Surrogate-model predictions

When Ni(111) on Ga2O3(11−20) (corundum structure) is calculated with ML-predicted r²SCAN+rVV10 (remark: this method failed a lab check: a work of adhesion's change between two substrates), the reversible work per unit area to separate the interface into two free surfaces is 1.59 J/m^2.
When Ta(110)/ferroelectric orthorhombic HfO2(110) is calculated with ML-predicted r²SCAN+rVV10 (remark: this method failed a lab check: work of separation), the work per unit area to separate the interface into two free surfaces is 2.4 J/m^2.
When Au(111)/hexagonal C(0001) is calculated with ML-predicted r²SCAN+rVV10, the work per unit area to separate the interface into two free surfaces is 0.47 J/m^2.
When Os(0001)/K2O(111) is calculated with ML-predicted r²SCAN+rVV10 (remark: this method failed a lab check: work of separation), the work per unit area to separate the interface into two free surfaces is 0.76 J/m^2.
We ran ML-predicted r²SCAN+rVV10 on TiRe(110)/VTc(111) and found that its work per unit area to separate the interface into two free surfaces is 5.02 J/m^2.
When Ni(111) on NiSi2(110) (fluorite structure) is calculated with ML-predicted r²SCAN+rVV10 (remark: this method has passed no lab check, and failed one on pairs that react), the reversible work per unit area to separate the interface into two free surfaces is 4.08 J/m^2.
We ran ML-predicted r²SCAN+rVV10 on I4/mcm W5Si3(110) on Cmc21 BaMgF4(010) (remark: this method failed a lab check: work of separation) and found that its work per unit area to separate the interface into two free surfaces is 0.58 J/m^2.
We ran ML-predicted r²SCAN+rVV10 on GaP(110)/Dy2O2Te(103) and found that its work per unit area to separate the interface into two free surfaces is 0.78 J/m^2.
We ran ML-predicted r²SCAN+rVV10 on Ni3Sn4(100)/HoTl(100) and found that its work per unit area to separate the interface into two free surfaces is 3.31 J/m^2.
We ran ML-predicted r²SCAN+rVV10 on Ti(0001)/GaSb(111)A (remark: this method failed a lab check: work of separation) and found that its work per unit area to separate the interface into two free surfaces is 2.61 J/m^2.
When MgAu(111)/Ti5Al2C3(0001) is calculated with ML-predicted r²SCAN+rVV10, the work per unit area to separate the interface into two free surfaces is 3.13 J/m^2.
When Im-3m Cr(100) on P63/m Si3N4(10-10) is calculated with ML-predicted r²SCAN+rVV10 (remark: this method failed a lab check: work of separation), the work per unit area to separate the interface into two free surfaces is 3.15 J/m^2.
When Pd(110)/Ag2SO4(111) is calculated with ML-predicted r²SCAN+rVV10 (remark: this method failed a lab check: work of separation), the work per unit area to separate the interface into two free surfaces is 1.62 J/m^2.
When Zn(0001) deposited on Sn-ended orthorhombic perovskite-structured SrSnO3(010) is calculated with ML-predicted r²SCAN+rVV10 (remark: this method failed a lab check: a work of adhesion's change between two substrates), the reversible work per unit area to separate the interface into two free surfaces is 1.23 J/m^2.
When NiS(02-21)/Cr(110) is calculated with ML-predicted r²SCAN+rVV10, the work per unit area to separate the interface into two free surfaces is 3.64 J/m^2.
We ran ML-predicted r²SCAN+rVV10 on Re(10-10)/TcP3(100) (remark: this method failed a lab check: work of separation) and found that its work per unit area to separate the interface into two free surfaces is 3.85 J/m^2.
We ran ML-predicted r²SCAN+rVV10 on AgMg(110) on GeO2(0001) (quartz structure) (remark: this method failed a lab check: a work of adhesion's change between two substrates) and found that its reversible work per unit area to separate the interface into two free surfaces is 0.58 J/m^2.
We ran ML-predicted r²SCAN+rVV10 on Pt(001) deposited on TaN(10−11) (ε-TaN type) (remark: this method has passed no lab check, and failed one on pairs that react) and found that its reversible work per unit area to separate the interface into two free surfaces is 4.11 J/m^2.
We ran ML-predicted r²SCAN+rVV10 on Y2C(0001)/YAlO3(110) (remark: this method failed a lab check: work of separation) and found that its work per unit area to separate the interface into two free surfaces is 1.55 J/m^2.
We ran ML-predicted r²SCAN+rVV10 on CaPtO3(001)/CaTe(100) and found that its work per unit area to separate the interface into two free surfaces is 1.08 J/m^2.
We ran ML-predicted r²SCAN+rVV10 on Sr(111) deposited on CuAl2-structured Mo2B(101) (remark: this method has passed no lab check, and failed one on pairs that react) and found that its reversible work per unit area to separate the interface into two free surfaces is 2.26 J/m^2.
We ran ML-predicted r²SCAN+rVV10 on TaB2(10-11)/FeB(210) and found that its work per unit area to separate the interface into two free surfaces is 3.03 J/m^2.
We ran ML-predicted r²SCAN+rVV10 on Pb(111)/RbTmS2(0001) (remark: this method failed a lab check: work of separation) and found that its work per unit area to separate the interface into two free surfaces is 0.21 J/m^2.
When Cu2GeTe3(101)/Sc2O2S(0001) is calculated with ML-predicted r²SCAN+rVV10 (remark: this method failed a lab check: work of separation), the work per unit area to separate the interface into two free surfaces is 0.55 J/m^2.